Machine-learning estimates, not calculations

InGaZnO4 (P2/m), F-on-O substitution directly beside Mg substituting for In, an ordered alloy by ML-predicted HSE06 (remark: shallow levels aren't counted) -> +1/0 thermodynamic level (from VBM) 0.08 eV
C (Fd-3m), H at a site normally held by C directly beside Sn occupying one C site by ML-predicted HSE06 (remark: shallow levels aren't counted) -> transition level above valence band (0/-1) 0.83 eV
litharge-type SnO, lutetium replacing a tin atom paired with sodium replacing a tin atom by ML-estimated HSE06 (remark: shallow levels aren't counted) -> transition level below conduction band (0/-1) 0.46 eV
monoclinic ZrO2, Na at a Zr site beside a F_O substitution by ML-HSE06 (remark: shallow levels aren't counted) -> transition level below conduction band (+2/0) 4.73 eV
monoclinic HfO2 (P21/c), C on Hf's site next to Ta on Hf's site by surrogate HSE06 -> fixed-charge binding energy for C_Hf(+2) + Ta_Hf(+1) → C_Hf–Ta_Hf(+3) 0.11 eV
zinc-blende GaAs, Al on Ga's site next to O on As's site by surrogate HSE06 -> binding energy when E_F lies at mid-gap 0.4 eV
α-quartz SiO2, first-neighbour pair formed by the Na-on-Si substitution and the O interstitial by ML-HSE06 -> fixed-charge binding energy for Na_Si(0) + O_i(0) → Na_Si–O_i(0) 3.17 eV
alpha-Al2O3 (R-3c), first-neighbour pair formed by the K_i defect and one Be atom in an interstitial position by surrogate HSE06 (remark: shallow levels aren't counted) -> thermodynamic +1/-1 level above the valence band 7.58 eV
quartz-type GeO2, Sn on Ge's site next to a vacancy of O by ML-predicted HSE06 -> binding energy of the +2 complex 0.28 eV
3C-SiC (F-43m), Al_Si substitution next to a Cl interstitial by estimated HSE06 -> binding energy (positive if they attract) (Al_Si(-1) + Cl_i(+1) → Al_Si–Cl_i(0)) 1.07 eV
diamond-cubic Ge, nearest-neighbour pair of one N atom in place of a host Ge atom and Bi on the Ge sublattice by surrogate HSE06 -> binding energy with pair and constituents neutral 1.69 eV
rutile TiO2, nearest-neighbor pair of a Hf atom occupying a Ti site and F in place of one O atom by ML-HSE06 (remark: shallow levels aren't counted) -> transition level below conduction band (+1/0) 0.27 eV
BN, +2 state of Pt_i, hexagonal by ML-estimated r2SCAN -> migration enthalpy 0.54 eV
zinc blende ZnS (F-43m, cubic), vanadium in an interstitial position adjacent to W at the Zn position by ML-predicted HSE06 -> binding energy Eb (energy released on pairing) for W_Zn^{••} + vanadium_i^{•} → (W_Zn-vanadium_i)^{•••} -0.61 eV
zinc-blende AlAs (F-43m), interstitial H atom and interstitial C side by side by ML-predicted HSE06 -> binding energy (positive if they attract) (Fermi level at the valence band's top) 0.66 eV
ZrSiO4 (I41/amd), B at a Zr site paired with an O_Si substitution by surrogate HSE06 -> energy released by the reaction B_Zr(0) + O_Si(+2) → B_Zr–O_Si(+2) 1.5 eV